Li5LuW4O16 in I41/a was studied in ML-r2SCAN, where its bulk modulus B_0 equals 71 GPa.